Machine-learning estimates, not calculations

zinc-blende ZnSe, +2 state of C_i | ML-estimated r2SCAN | migration barrier 0.83 eV
Cu2O (Pn-3m), P interstitial carrying total charge +1, cuprite | estimated HSE06 | hopping barrier for long-range diffusion 0.92 eV